Estimates for ideal, clean interfaces

rutile CoF2 (100) grown on cubic CeO2 (110) | ML-estimated r2SCAN+rVV10 | work of separation W_sep 0.67 J m⁻²
hcp Os (10-11) grown on rhombohedral CaPdF6 (01-12) | ML-estimated r2SCAN+rVV10 (remark: this method failed a lab check: work of separation) | work of separation W_sep 3.13 J m⁻²
monoclinic Ir4Si5 (001) grown on trigonal Ac2O3 (01-11) | ML-estimated r2SCAN+rVV10 (remark: this method failed a lab check: work of separation) | work of separation W_sep 1.47 J m⁻²
Os(0001) on TiC(001) (rock salt structure) | ML-estimated r2SCAN+rVV10 (remark: this method has passed no lab check, and failed one on pairs that react) | work of separation W_sep 3.7 J m⁻²